# Machine-learning estimates for materials that may not exist

At the ML-r2SCAN on a learned potential's paths level, Zn diffusion via vacancies in cubic Zn2Si3O8 in P4_332, No. 212 (ion charge: 2, path: the easiest) shows a diffusion barrier of 0.66 eV.
At the ML-HSE06 on a learned potential's paths level, Ba migration by the interstitial mechanism in Ba4HfIr3O12 in I4mm (charge: 2, path: the easiest) shows a diffusion barrier of 0.67 eV.
At the ML-r2SCAN on a learned potential's paths level, interstitial Ag diffusion in monoclinic AgAsW2O8 in C2/m, No. 12 (ion charge: 1, path: the easiest) shows a diffusion barrier of 0.76 eV.
According to ML-HSE06 on a learned potential's paths, Sr diffusion via vacancies in trigonal SrRu2O6 in P-31m, No. 162 (ion charge: 2, path: the easiest) has a diffusion barrier of 2.18 eV.
At the ML-r2SCAN on a learned potential's paths level, O diffusion via vacancies in monoclinic Ba5SrO6 in C2/m, No. 12 (ion charge: -2, path: the easiest) shows a diffusion barrier of 0.85 eV.
At the ML-r2SCAN on a learned potential's paths level, interstitial Ca diffusion in pyrochlore calcium pyroniobate (ion charge: 2, path: the easiest) shows a diffusion barrier of 1.02 eV.
At the ML-HSE06 on a learned potential's paths level, interstitial Pa diffusion in hexagonal CsPaAs2 in P6_3/mmc, No. 194 (ion charge: 3, path: the easiest) shows a diffusion barrier of 1.16 eV.
According to ML-r2SCAN on a learned potential's paths, Sr diffusion via vacancies in triclinic Sr2V2O7 (strontium pyrovanadate) in P-1, No. 2 (ion charge: 2, path: the easiest) has a diffusion barrier of 1.43 eV.
At the ML-HSE06 on a learned potential's paths level, Cd diffusion via vacancies in monoclinic Cd3(BO3)(PO4) in Cm, No. 8 (ion charge: 2, path: the easiest) shows a diffusion barrier of 0.87 eV.
At the ML-r2SCAN on a learned potential's paths level, interstitial S diffusion in cubic Be4Se3S in P-43m, No. 215 (path: the easiest) shows a diffusion barrier of 0.52 eV.
According to ML-r2SCAN on a learned potential's paths, La diffusion via vacancies in hexagonal LaPtSb in P6_3/mmc, No. 194 (path: the easiest) has a diffusion barrier of 2.65 eV.
According to ML-r2SCAN on a learned potential's paths, Pt diffusion via vacancies in rhombohedral Sc3Pt8Rh in R3m, No. 160 (path: the easiest) has a diffusion barrier of 1.35 eV.
According to ML-r2SCAN on a learned potential's paths, O diffusion via vacancies in triclinic C10H16N2O8 in P-1, No. 2 (ion charge: -2, path: the easiest) has a diffusion barrier of 0.89 eV.
According to ML-r2SCAN on a learned potential's paths, interstitial Cs diffusion in rhombohedral Cs4La3YSe8 in R-3m, No. 166 (ion charge: 1, path: the easiest) has a diffusion barrier of 0.27 eV.
According to ML-r2SCAN on a learned potential's paths, O diffusion via vacancies in cubic Y2O3 (yttria) in Ia-3, No. 206 (ion charge: -2, path: the easiest) has a diffusion barrier of 1.00 eV.
At the ML-HSE06 on a learned potential's paths level, Ca migration by the interstitial mechanism in CaSc2O4 in Pnma (charge: 2, path: the easiest) shows a diffusion barrier of 1.39 eV.
At the ML-HSE06 on a learned potential's paths level, O diffusion via vacancies in rhombohedral BaTa2V2O11 in R-3m, No. 166 (ion charge: -2, path: the easiest) shows a diffusion barrier of 0.77 eV.
According to ML-HSE06 on a learned potential's paths, Se diffusion via vacancies in rhombohedral As2Se3 (arsenic selenide) in R-3m, No. 166 (ion charge: -2, path: the easiest) has a diffusion barrier of 0.66 eV.
At the ML-r2SCAN on a learned potential's paths level, interstitial Te diffusion in orthorhombic Y8Ge5Te in Amm2, No. 38 (path: the easiest) shows a diffusion barrier of 0.94 eV.
According to ML-r2SCAN on a learned potential's paths, O migration by the vacancy mechanism in B2O3 in P3121 (charge: -2, path: the easiest) has a diffusion barrier of 1.12 eV.
According to ML-HSE06 on a learned potential's paths, Ca migration by the vacancy mechanism in Ca8ZrTi7O24 in I4mm (charge: 2, path: the easiest) has a diffusion barrier of 2.39 eV.
At the ML-HSE06 on a learned potential's paths level, Se migration by the vacancy mechanism in CuRhSe2 in P21/m (charge: -2, path: the easiest) shows a diffusion barrier of 1.30 eV.
According to ML-r2SCAN on a learned potential's paths, Sr diffusion via vacancies in orthorhombic KSrVO4 (potassium strontium vanadate) in P2_12_12_1, No. 19 (ion charge: 3, path: the easiest) has a diffusion barrier of 1.73 eV.
At the ML-HSE06 on a learned potential's paths level, N migration by the vacancy mechanism in In3ScN4 in Cm (charge: -3, path: the easiest) shows a diffusion barrier of 1.69 eV.